# Properties predicted by machine learning for possibly hypothetical materials (not first-principles results)

an ML model of a learned potential predicts that amorphous Se-Ge-S-Sb (13 at.% Ge, 11 at.% S and 10 at.% Sb, balance Se) has a density of 4.14 g/cm³.
ML-r2SCAN meta-GGA predicts that a dilute Sn solute in Ag [Fm-3m] has a heat of solution from its element of 0.04 eV.
ML-r2SCAN meta-GGA gives W₂Os₂AgSc₄ [R-3m] a resistivity at 300 K of 28.1 μΩ cm.
ML-r2SCAN+rVV10 predicts that the NiSi₂(111)/monolayer MoSe₂ contact has a unrelaxed work of separation of 0.39 J/m².
ML-r2SCAN meta-GGA predicts that a ZrTi₅C₃(021) slab [C2/m] has a surface energy of 2.49 J/m2.
ML-HSE06 hybrid DFT predicts that LuRb₃O₃ [P2₁/c] has a predicted band gap of 3.52 eV.
ML-r2SCAN meta-GGA gives a Sr₂Ga₂Cu₂HRh₃O₁₂(101) slab [P-1] an ionization potential of 4.34 eV.
ML-HSE06 with spin–orbit coupling predicts that the GaAs/Si heterojunction (substrate: GaAs(001)) (remark: this method failed a lab check) has an electron barrier from the first layer into the second of -0.62 eV.